Machine-learning estimates, not calculations

## film of cubic GaN(100) on BeO(11-20)
estimated r2SCAN+rVV10 results
ideal work of separation: 2.76 J m⁻²

## film of Ti2C(111) on IrSi(010)
estimated r2SCAN+rVV10 results
ideal work of separation: 5.16 J m⁻²

## film of Pt3Si(11-1) on Ta2GaC(0001)
estimated r2SCAN+rVV10 results
ideal work of separation: 5.4 J m⁻²

## film of NbRu(110) on ThRh3(100)
estimated r2SCAN+rVV10 results
ideal work of separation: 5.46 J m⁻²

## film of Pt(110) on TmIn3(100)
estimated r2SCAN+rVV10 results
ideal work of separation: 4.18 J m⁻²

## film of MgH2(110) on CuAlTe2(001)
estimated r2SCAN+rVV10 results
ideal work of separation: 0.64 J m⁻²

## film of Ba2TiO4(001) on La2O2S(01-11)
estimated r2SCAN+rVV10 results
ideal work of separation: 0.81 J m⁻²

## Ni(001)/Y2Si2O7(111)
estimated r2SCAN+rVV10 results
remark: this method failed a lab check: a work of adhesion's change between two substrates
ideal work of separation: 1.22 J m⁻²

## P4/mmm MnAl(001) on Fm-3m TaC(100)
estimated r2SCAN+rVV10 results
ideal work of separation: 3.08 J m⁻²

## Pm-3n V3Sb(100) on P6/mmm YbSi2(11-20)
estimated r2SCAN+rVV10 results
ideal work of separation: 2.55 J m⁻²

## film of Nb(110) on Zr5Si3(10-10)
estimated r2SCAN+rVV10 results
ideal work of separation: 4.5 J m⁻²

## AgMg(110)/Sn-terminated SrSnO3(010)
estimated r2SCAN+rVV10 results
remark: this method failed a lab check: a work of adhesion's change between two substrates
ideal work of separation: 2.11 J m⁻²

## film of Nb6C5(11-1) on NiSb(10-10)
estimated r2SCAN+rVV10 results
ideal work of separation: 2.22 J m⁻²

## film of RhSi(110) on Zr2Ni(110)
estimated r2SCAN+rVV10 results
ideal work of separation: 4.16 J m⁻²

## film of SrPd5(11-21) on PbBr2(001)
estimated r2SCAN+rVV10 results
remark: this method failed a lab check: work of separation
ideal work of separation: 1.08 J m⁻²

## film of VTc(100) on Ta4N5(001)
estimated r2SCAN+rVV10 results
ideal work of separation: 5.52 J m⁻²

## film of TiAl(001) on Ti2InN(10-10)
estimated r2SCAN+rVV10 results
ideal work of separation: 2.65 J m⁻²

## Zr(0001) on TiAl-ended Ti3AlN(111) (antiperovskite structure)
estimated r2SCAN+rVV10 results
remark: this method has passed no lab check, and failed one on pairs that react
ideal work of separation: 3.86 J m⁻²

## Fm-3m Pt(100) on F-43m CuI(100)
estimated r2SCAN+rVV10 results
remark: this method failed a lab check: work of separation
ideal work of separation: 1.36 J m⁻²

## film of Ru2Si(010) on Re(10-11)
estimated r2SCAN+rVV10 results
ideal work of separation: 5.38 J m⁻²

## film of FePd(001) on MgO(100)
estimated r2SCAN+rVV10 results
remark: this method failed a lab check: work of separation
ideal work of separation: 1.57 J m⁻²

## P63/mmc AlTi4N3(0001) on Pbca ZnAs(100)
estimated r2SCAN+rVV10 results
remark: this method failed a lab check: work of separation
ideal work of separation: 3.1 J m⁻²

## film of KNbO3(100) on PrOI(001)
estimated r2SCAN+rVV10 results
ideal work of separation: 0.22 J m⁻²

## film of Sn(100) on ε-GaSe(0001)
estimated r2SCAN+rVV10 results
remark: this method failed a lab check: work of separation
ideal work of separation: 0.31 J m⁻²